Calculated results with some random noise added

[approximate HSE06] baddeleyite-type HfO2, one Mg atom in place of a host Hf atom with Sr at a site normally held by Hf as its nearest neighbour (remark: the host may rearrange around Mg_Hf–Sr_Hf(-2); Mg_Hf–Sr_Hf(-4) may not be converged): -2/-4 charge-state transition energy above the VBM = 1.91 eV
[approximate HSE06] crystalline InGaZnO4, with Ga and Zn ordered in rows, extra, interstitial F atom (remark: F_i can rearrange into a lower defect): transition level above valence band (0/-1) = 0.95 eV
[approximate HSE06] bulk 2H-WS2, extra H atom between lattice sites and substitutional O on the S site side by side (remark: at or just beyond a band edge in HSE06): thermodynamic 0/-1 level above the valence band = 1.59 eV
[approximate HSE06] hafnon, HfSiO4, complex of Ti at a Hf site and a V_Hf vacancy (remark: the host may rearrange around Ti_Hf–v_Hf(+2); the host may rearrange around Ti_Hf–v_Hf(+1)): +2/+1 level relative to the VBM = 0.49 eV
[approximate HSE06] Hf0.5Zr0.5O2 in hafnia's polar orthorhombic form, with Hf and Zr in alternate (001) planes, one Y atom in place of a host Hf atom and Sc on the Hf sublattice side by side (remark: the host may rearrange around Sc_Hf–Y_Hf(+2); the host may rearrange around Sc_Hf–Y_Hf(+1)): transition level for +2/+1 relative to the VBM = 0.54 eV
[approximate HSE06] zinc-blende GaAs (F-43m), Ga_As-Zn_Ga complex: thermodynamic 0/-1 level above the valence band = 0.03 eV
[approximate HSE06] zinc-blende CdTe, Cl substituting for Te next to Cl at a Te site (remark: the host may rearrange around Cl_Te–Cl_Te(0)): transition level for +2/0 relative to the VBM = 0.7 eV
[approximate HSE06] wurtzite AlN, substitutional sulfur on the nitrogen sublattice next to a S_N substitution (remark: at or just beyond a band edge in HSE06): transition level for -1/-2 relative to the VBM = 5.57 eV
[approximate HSE06] alpha-quartz GeO2 (P3121), nearest-neighbor pair of a missing Ge atom and P at a Ge site (remark: P_Ge–v_Ge(-3) may not be converged; P_Ge–v_Ge can rearrange into a lower defect): ε(-1/-3) referenced to the valence band edge = 4.33 eV
[approximate HSE06] diamond, phosphorus at a carbon site next to sulfur in place of one carbon atom (remark: P_C–S_C(+3) may not be converged): location of ε(+3/+2) above the valence band edge = 0.74 eV
[approximate HSE06] zircon, ZrSiO4, H interstitial: position of the +1/-1 level above the VBM = 4.74 eV
[approximate HSE06] bixbyite In2O3, complex of carbon in place of one oxygen atom and molybdenum substituting for indium (remark: a level of C_O–Mo_In may be missing; at or just beyond a band edge in HSE06): energy of the +1/0 transition above the valence band top = 3.14 eV